Surrogate-model predictions

Crystal & Theory & Remark & Work of separation W_sep [J m⁻²] \\
\hline
orthorhombic PtSi(100)/rhombohedral CaSnO3(01-12) & surrogate r2SCAN+rVV10 & this method failed a lab check: work of separation & 1.7 \\
cubic GaP(110)/tetragonal K2MgH4(001) & surrogate r2SCAN+rVV10 & - & 0.5 \\
cubic NiO(100)/orthorhombic KO(010) & surrogate r2SCAN+rVV10 & - & 0.5 \\
tetragonal Ta5Ge3(101)/tetragonal MoO2(100) & surrogate r2SCAN+rVV10 & - & 2.5 \\
Pb(001) coating on Sn-terminated SrSnO3(010) & surrogate r2SCAN+rVV10 & this method failed a lab check: a work of adhesion's change between two substrates & 0.9 \\
P63mc MoN(11-20) on Fm-3m Al(110) & surrogate r2SCAN+rVV10 & - & 3.3 \\
Fe(110) coating on LaScO3(001) & surrogate r2SCAN+rVV10 & this method failed a lab check: a work of adhesion's change between two substrates & 1.7 \\
tetragonal Pt2Si(101)/cubic CeO2(110) & surrogate r2SCAN+rVV10 & this method failed a lab check: work of separation & 1.1 \\
P-3m1 Co2AlSi2(11-20) on Cmcm YBO3(100) & surrogate r2SCAN+rVV10 & this method failed a lab check: work of separation & 1.3 \\
tetragonal V8N(100)/hexagonal SrCuAs(11-20) & surrogate r2SCAN+rVV10 & this method failed a lab check: work of separation & 2.5 \\
hexagonal Pt2Si3(0001)/orthorhombic CoGe2(111) & surrogate r2SCAN+rVV10 & - & 2 \\
cubic Ca(110)/cubic PdSb2(100) & surrogate r2SCAN+rVV10 & - & 2 \\